Surrogate-model predictions

1. Ru (0001)/InF3 (0001) interface: ML-predicted r²SCAN+rVV10 (remark: this method failed a lab check: work of separation) W_sep 1.1 J/m^2
2. La(001) on ZrO2(110) (polar orthorhombic hafnia structure): ML-predicted r²SCAN+rVV10 (remark: this method failed a lab check: a work of adhesion's change between two substrates) W_sep 1.8 J/m^2
3. TmOI (001)/Sr2ZnN2 (110) interface: ML-predicted r²SCAN+rVV10 W_sep 0.4 J/m^2
4. P6/mmm CoSn(0001) on P-421m BaTe3(100): ML-predicted r²SCAN+rVV10 (remark: this method failed a lab check: work of separation) W_sep 1.7 J/m^2